P63/mmc Hf(10-10) on Fm-3m RbF(100), fit 2
functional: ML-r²SCAN+rVV10 with HSE06 band edges
remark: this method failed a lab check
electron barrier: 0.63 eV

SrGe on BP(001)
functional: ML-r2SCAN
interface energy: 0.28 J/m²